* P63/mmc Mg(10-10) on P-1 HfZrO4(001) [baddeleyite (001)]: ML-r2SCAN+rVV10 (remark: this method failed a lab check) work of separation 1.2 J/m²
* Fm-3m Mg2Ge(111) on Ia-3 Sc2O3(100): ML-r2SCAN+rVV10 (remark: this method failed a lab check) work of separation 1.5 J/m²
* K(110) grown on TiS₃(001): ML-r2SCAN+rVV10 (remark: this method failed a lab check) work of separation 1.2 J/m²
* P-4m2 InGaP2(100) [zincblende (110)] on P42/nmc Zn3P2(001): ML-r2SCAN+rVV10 (remark: this method failed a lab check) work of separation 1.2 J/m²
* In(110) grown on Nd₂O₂Te(103): ML-r2SCAN+rVV10 (remark: this method failed a lab check) work of separation 0.7 J/m²
* Pm-3m RuAl(110) on Cmcm Ta3N5(023): ML-r2SCAN+rVV10 (remark: this method failed a lab check) work of separation 2.4 J/m²
* P4mm PbTiO3(100) on Cmce Ga(001): ML-r2SCAN+rVV10 (remark: this method failed a lab check) work of separation 1.0 J/m²
* R3m MoS2(0001) on I-42d ZnSnAs2(110): ML-r2SCAN+rVV10 (remark: this method failed a lab check) work of separation 0.3 J/m²